These calculated values have been blurred a little, so none is exact

Crystal & Symmetry & Case & Method & Remark & Result \\
\hline
monoclinic HfO2 & - & vacant O site adjacent to an empty O lattice site & approximate HSE06 & - & transition level above valence band (-2/-3) 5.25 eV \\
zircon, ZrSiO4 & - & Al_Si-N_O complex & approximate HSE06 & - & energy lowering upon pairing, Al_Si(-1) + N_O(0) → Al_Si–N_O(-1) -0.53 eV \\
LiTaO3 & - & W atom at an interstitial site [+6], rhombohedral & approximate r2SCAN & In r2SCAN a form with the displaced host atom further from the guest, or the host further rearranged, lies up to 0.2 eV below the lowest compact form; In r2SCAN the search met a form with two or more host atoms on other elements' sites, 3.4 eV under the path's top; The lowest form's or the saddle's largest moves, in the smaller cell and then in HSE06, add up to over 0.8 Å, so HSE06's value is less sure & migration barrier (in all three dimensions) 3.83 eV \\
α-Al2O3 & - & Cl_O-N_O pair & approximate HSE06 & Cl_O–N_O(+4) may not be converged; the host may rearrange around Cl_O–N_O(+4) & (+4/+2) level measured from the valence band maximum 1.05 eV \\
rock-salt MgO & - & V_Mg-V_O complex & approximate HSE06 & - & energy released by the reaction v_Mg(-2) + v_O(+2) → v_Mg–v_O(0) 2.68 eV \\
zinc-blende AlAs & F-43m & H_i defect as a nearest neighbour of an empty As lattice site & approximate HSE06 & - & binding energy (positive if they attract) (v_As(0) + H_i(-1) → v_As–H_i(-1)) 1.55 eV \\
bixbyite In2O3 & - & W in interstitial configuration in charge state +6 & approximate r2SCAN & r2SCAN's barrier changed by -1.14 eV from the smaller supercell to the larger, so it may not be converged in the cell's size; In r2SCAN a form with the displaced host atom further from the guest, or the host further rearranged, lies up to 1.2 eV below the lowest compact form & migration energy (in all three dimensions) 2.22 eV \\
h-BN & P63/mmc & nearest-neighbor pair of N on the B site and an Al atom occupying a B site & approximate HSE06 & - & pair binding energy (Al_B(0) + N_B(0) → Al_B–N_B(0)) 0.04 eV \\
4H-SiC & - & C_Si-F_C pair & approximate HSE06 & - & thermodynamic +3/+2 level above the valence band 0.7 eV \\
AlN (aluminum nitride) & - & interstitial vanadium diffusion, 2+ charge state, unpaired electrons: 3 & approximate HSE06 & r2SCAN's barrier changed by +0.47 eV from the smaller supercell to the larger, so it may not be converged in the cell's size & energy barrier for migration within the (0 0 1) plane 2.61 eV \\
2H-WSe2 & - & molybdenum at a tungsten site next to a vacancy on the selenium site & approximate HSE06 & - & transition level for 0/-1 relative to the VBM 1.7 eV \\
rhombohedral LaAlO3 & - & F on O's site next to a vacancy of Al & approximate HSE06 & the host may rearrange around F_O–v_Al(+2); the host may rearrange around v_Al(+1) & binding energy (positive if they attract) (F_O(+1) + v_Al(+1) → F_O–v_Al(+2)) 1.11 eV \\
WS2 & P63/mmc & 0 state of N_int, bulk 2H, unpaired electrons: 1 & approximate HSE06 & - & energy barrier for diffusion (excluding formation) (within the (0 0 1) plane) 2.94 eV \\
zinc-blende CdTe & - & one Cl atom in place of a host Te atom paired with a vacancy on the Cd sublattice at nearest-neighbour distance & approximate HSE06 & - & transition level above valence band (+1/-1) 0.22 eV \\
HfSiO4 & I41/amd & La migration by the interstitial mechanism, zircon-type, charge +3 & approximate r2SCAN & - & migration barrier (along [0 0 1]) 2.12 eV \\
diamond (C) & - & C monovacancy immediately neighbouring a single Al atom replacing C & approximate HSE06 & - & neutral-state association energy 7.12 eV \\